The numbers that follow are not calculations or measurements: all are machine-learned estimates of what the specified method would give. Some random noise has been added.

Q: What is the ML-DFT-r2SCAN dopant segregation energy for aluminum occupying one Si site at the buried interface of Pd3B-covered Si(100) (remark: an idealized interface)? A: about -1.5 eV.
The predicted interface segregation energy (lowest-energy interface site minus semiconductor bulk site) for the copper interstitial at the plane of contact between C49-TiSi2 and SiGe(100) (remark: an idealized interface), using ML-DFT-r2SCAN, is about -1.9 eV.
The table lists the ML-DFT-r2SCAN interface segregation energy for an interstitial molybdenum atom in the interfacial region of Zr3In/Si(100) (remark: an idealized interface) as -2.6 eV.
In this work, the segregation energy per dopant atom for substitutional zinc on the Si site at an interface site in the Os (hcp)/Si(110) stack (remark: an idealized interface) at the ML-DFT-r2SCAN level is about -1.7 eV.
In this work, the dopant segregation energy for one sodium atom in an interstitial position placed at the V3Ge-on-Si(111) interface (remark: an idealized interface) at the ML-DFT-r2SCAN level is about -1.1 eV.
Result for ZrVSi (relaxed from COD 9008332) on Si(110) with the Sb_Si substitutional defect at the interface (remark: an idealized interface), ML-DFT-r2SCAN level, interface segregation energy: about -0.8 eV.
The interface segregation energy (lowest-energy interface site minus semiconductor bulk site) obtained with ML-DFT-r2SCAN for a single lithium interstitial located at the Ge(100)/PdIn boundary (remark: an idealized interface) is -0.9 eV.
Property: interfacial segregation energy; system: the Zr_i defect sitting between the Pt2Sn3 film and the Si(100) surface (remark: an idealized interface); ML-DFT-r2SCAN value: -3.2 eV.
The segregation energy (minimum dopant energy over interface sites minus its energy within the semiconductor) obtained with ML-DFT-r2SCAN for the Ge_Si substitutional defect sitting between the HfN film and the Si(111) surface (remark: an idealized interface) is 0.2 eV.
In ML-DFT-r2SCAN, the segregation energy associated with the TiAl3/Si(100) heterointerface hosting a single chromium interstitial (remark: an idealized interface) is -1.7 eV.
ML-DFT-r2SCAN puts the segregation energy (energy change on moving the dopant from inside the semiconductor to its most stable interface site) for an interstitial boron atom at the In/Si(110) interface (remark: an idealized interface) at -2.8 eV.
